| Crystal | Symmetry | Functional | Result |
|---|---|---|---|
| CaMgF4 | C2/c | ML-HSE06 | electronic permittivity 2.05 |
| C2 Ho2 O7 | Fd$\bar{3}$m | ML-HSE06 | electronic permittivity 3.25 |
| Cl1 Nd3 Se8 Si2 | C2/c | ML-HSE06 | electronic permittivity 6.41 |
| Bi1 Cu2 Nd1 O2 Se2 | P4mm | ML-r²SCAN | electronic permittivity 10.2 |
| KAsS2 | Cmce | ML-HSE06, on the structure from r2SCAN+rVV10 | electronic permittivity in HSE06 4.51 |
| Na2SiSe3 | Cmc21 | ML-HSE06 | electronic permittivity 4.16 |
| O4 Sb1 Y1 | I4$_1$md | ML-r²SCAN | electronic permittivity by r2SCAN 3.99 |
| rubidium tetratitanate | P6$_3$/mmc | ML-HSE06 | electronic permittivity 4.08 |
| AgMnFeF$_6$ (silver manganese iron fluoride) | P$\bar{3}$1c | ML-HSE06 | electronic permittivity 2.51 |
| Sr$_2$CoCrO$_6$ (strontium cobalt chromium oxide) | Cm | ML-HSE06 | electronic permittivity 6.94 |
| Ba1 Nb1 O28 Si8 Sr1 Ta3 | P1 | ML-r²SCAN | electronic permittivity by r2SCAN 3.06 |
| GdRuO3 | P21 | ML-HSE06, on the structure from r2SCAN | electronic permittivity in HSE06 7.06 |
| S1 Se2 Sr4 Te1 | P$\bar{4}$m2 | ML-HSE06 | electronic permittivity 4.62 |
| CaSn(CO3)2 | Pbca | ML-r2SCAN and HSE06 | electronic permittivity 2.99 |
| BaCd$_3$Ti$_4$O$_{12}$ (barium cadmium titanium oxide) | Im$\bar{3}$ | ML-r2SCANh | electronic permittivity 5.98 |
| Ni$_2$Ga$_2$O$_5$ (nickel gallium oxide) | Cmcm | ML-r2SCAN+U and HSE06 | electronic permittivity 4.07 |
| SrUNbO6 | P-31c | ML-r²SCAN | electronic permittivity 4.17 |
| Sr3MoN4 | Pmn21 | ML-r²SCAN | electronic permittivity 4.87 |
| BaIn2O4 | P6322 | ML-r²SCAN | electronic permittivity by r2SCAN 3.81 |
| Zn$_2$Mg$_3$Te$_5$ (zinc magnesium telluride) | Cmc2$_1$ | ML-r²SCAN | electronic permittivity by r2SCAN 5.92 |
| H1 K1 O8 P2 Ti1 | P222$_1$ | ML-PBEsol+U | electronic permittivity 3.14 |
| F2 Mn1 S6 | C2/m | ML-HSE06 | electronic permittivity 4.21 |
| MgScAlO$_4$ (magnesium scandium aluminum oxide) | Imma | ML-HSE06 | electronic permittivity 3.26 |
| GeSb2S4 | R-3 | ML-r2SCAN and r2SCAN+rVV10 | electronic permittivity 11.5 |